Output of a DFT surrogate for real and hypothetical materials:

With ML-r²SCAN, we obtain for CuPd3 (Imm2) a v_l of 4.65 km/s.
Calculations on a (111)-oriented calcium hexafluorotitanate surface (Fm-3m) with ML-r²SCAN yield an energy of filled surface states above the top of the valence band of 0.317 eV.
Calculations on Os2Ag (P63/mmc) with ML-r²SCAN yield an interband imaginary permittivity ε″ at 1.25 eV of 39.5.
With ML-r²SCAN, we obtain for Ga5Sr (Cmmm) a density of states at the Fermi level of 0.334 per eV per atom.